Calculated results with some random noise added

Task: estimate the approximate HSE06 result for a complex of Si on the Hf site and an O atom at an interstitial site in ferroelectric orthorhombic HfO2.
Answer: binding energy for Si_Hf(+1) + O_i(0) → Si_Hf–O_i(+1) 1.38 eV